Machine-learning estimates, not calculations

* LaSn3(111) (Pm-3m)/TaAs2(20-1) (C2/m) stack: surrogate r²SCAN+rVV10 ideal work of separation (W_sep) 1.6 J m⁻²
* LaGa2(10-12) (P6/mmm)/LaP(100) (Fm-3m) stack: surrogate r²SCAN+rVV10 (remark: this method failed a lab check: work of separation) ideal work of separation (W_sep) 1.36 J m⁻²
* Cd(0001) bonded to Zr-terminated orthorhombic perovskite-structured SrZrO3(010): surrogate r²SCAN+rVV10 (remark: this method failed a lab check: a work of adhesion's change between two substrates) separation work 0.7 J m⁻²
* Pm-3m LaPb3(111) on Cmcm Zr3AlN(001): surrogate r²SCAN+rVV10 ideal work of separation (W_sep) 2.2 J m⁻²
* Nb(100) (Im-3m)/Rb2P3(001) (Fmmm) stack: surrogate r²SCAN+rVV10 (remark: this method failed a lab check: work of separation) ideal work of separation (W_sep) 0.44 J m⁻²
* Sc(0001) bonded to K-terminated cubic perovskite-structured KMgF3(001): surrogate r²SCAN+rVV10 (remark: this method failed a lab check: a work of adhesion's change between two substrates) separation work 0.59 J m⁻²
* Im-3m Na(100) on Pm-3m TiRu(110): surrogate r²SCAN+rVV10 ideal work of separation (W_sep) 1.33 J m⁻²
* NaTmS2(10-14) (R-3m)/BN(0001) (P63/mmc) stack: surrogate r²SCAN+rVV10 ideal work of separation (W_sep) 0.29 J m⁻²
* I4/mcm Nb5Si3(110) on P4/mbm Nb3Si2(100): surrogate r²SCAN+rVV10 ideal work of separation (W_sep) 4.03 J m⁻²
* I4/mmm Ca4P2O(001) on P42/mnm ZnF2(110): surrogate r²SCAN+rVV10 ideal work of separation (W_sep) 1.1 J m⁻²
* Zr(0001) bonded to zircon-structured ZrSiO4(100): surrogate r²SCAN+rVV10 (remark: this method failed a lab check: a work of adhesion's change between two substrates) separation work 1.86 J m⁻²
* P63/mmc NiSb(10-10) on P4/mmm MnPt(110): surrogate r²SCAN+rVV10 ideal work of separation (W_sep) 2.24 J m⁻²
* Ca2GeO4(100) (Pnma)/AgCd2GaS4(110) (Pmn21) stack: surrogate r²SCAN+rVV10 ideal work of separation (W_sep) 0.65 J m⁻²
* NbSi2(0001) (P6222)/CuS2(100) (Pa-3) stack: surrogate r²SCAN+rVV10 ideal work of separation (W_sep) 1.73 J m⁻²
* Li(110) (Im-3m)/ScAlCO(01-12) (R-3m) stack: surrogate r²SCAN+rVV10 (remark: this method failed a lab check: work of separation) ideal work of separation (W_sep) 1.08 J m⁻²
* P4/mcc NbTe4(110) on Fm-3m Pd(111): surrogate r²SCAN+rVV10 ideal work of separation (W_sep) 1.7 J m⁻²
* CaS(100) (Fm-3m)/InGaSb2(001) (P-4m2) [zincblende (100)] stack: surrogate r²SCAN+rVV10 ideal work of separation (W_sep) 0.48 J m⁻²
* Cr3C(010) (Pnma)/V2AlC(0001) (P63/mmc) stack: surrogate r²SCAN+rVV10 ideal work of separation (W_sep) 6.19 J m⁻²
* TiTe2(0001) (P-3m1)/TiSb2(112) (I4/mcm) stack: surrogate r²SCAN+rVV10 ideal work of separation (W_sep) 0.48 J m⁻²
* TaN(11-20) (P-62m)/Rb2ZnCl4(011) (Pnma) stack: surrogate r²SCAN+rVV10 (remark: this method failed a lab check: work of separation) ideal work of separation (W_sep) 0.36 J m⁻²
* Zr(0001) bonded to WSi-terminated W5Si3-structured W5Si3(110): surrogate r²SCAN+rVV10 (remark: this method has passed no lab check, and failed one on pairs that react) separation work 4.33 J m⁻²
* Mo(110) (Im-3m)/AlAs(110) (F-43m) stack: surrogate r²SCAN+rVV10 (remark: this method failed a lab check: work of separation) ideal work of separation (W_sep) 2.68 J m⁻²
* MgAg(100) (Pm-3m)/TiO2(100) (P42/mnm) stack: surrogate r²SCAN+rVV10 (remark: this method failed a lab check: work of separation) ideal work of separation (W_sep) 1.64 J m⁻²
* FeNi3(100) (Pm-3m)/CuAu(001) (P4/mmm) stack: surrogate r²SCAN+rVV10 ideal work of separation (W_sep) 4 J m⁻²